Formula & Space group & System & Functional & Remark & Result \\
\hline
ScAu/AlGaN$_{2}$ (10$\bar{1}$0) & - & - & ML-r²SCAN with HSE06 band edges & this method failed a lab check & n-type SBH 1.52 eV \\
Zr$_{69}$Al$_{31}$ glass & - & - & ML-r2SCAN meta-GGA & a learned potential made the glass & dens. 5.61 g/cm^3 \\
RbAlF4 & Pmmn & - & ML-revTPSS & - & enthalpy of formation -3.52 eV/atom \\
Li7Zn8Fe5 & P1 & Li and Zn on each other's sites, charge: 0 & ML-r2SCAN meta-GGA & - & close anti-site pair energy -0.04 eV \\
Ti$_{3}$Te$_{4}$Se$_{2}$ & #3 & - & ML-DFT (PBEsol) & - & bulk modulus K 27.8 GPa \\
Sr7CrCd7Ge7B2 & Pnma & - & ML-r2SCAN meta-GGA & - & intrinsic resistivity at 300 K 103 μΩ·cm \\
amorphous Te oxynitride with 40% N & - & - & ML-HSE06 hybrid DFT & a learned potential made the glass & predicted E$_{gap}$ (incl. tail states) 2.45 eV \\
CuZn$_{2}$AlS$_{4}$ & #121 & Se incorporated on the S sublattice, in the growth that favours it most & ML-r²SCAN with HSE06 band edges & further charges may be stable & defect formation energy at mid-gap 0.13 eV \\
Y-doped Cu at 650 K & - & - & ML-r2SCAN meta-GGA & - & Gibbs free energy of grain boundary segregation -1.43 eV \\
Sb & #166 & - & ML-r²SCAN+rVV10 & without LO-TO splitting & highest Γ-point phonon frequency 159 cm-1 \\
NbV$_{15}$Si$_{8}$Te$_{56}$ & #146 & - & ML-r2SCAN meta-GGA & - & predicted band-gap energy 0.31 eV \\
Hf2WRu5B2 & P4/mbm & - & ML-r2SCAN meta-GGA & - & ω$_{p}$ 2.58 eV \\
BeSiAsP & #9 & (010) face, from the bulk band edges & ML-r2SCAN meta-GGA & - & ionisation energy 5.51 eV \\
tetragonal Ni$_{3}$P (110)/bixbyite Lu$_{2}$O$_{3}$ (110) interface & - & - & ML-r²SCAN+rVV10 & this method failed a lab check & work of separation W$_{sep}$ 1.48 J/m² \\
MgAs2 & I4122 & Ge on As's site, in the growth that favours it most & ML-r²SCAN with HSE06 band edges & further charges may be stable & defect formation energy at mid-gap 1.35 eV \\
NbRh3 on AlGaN2(0001) & - & - & ML-r2SCAN meta-GGA & - & interfacial energy σ 1.68 J/m² \\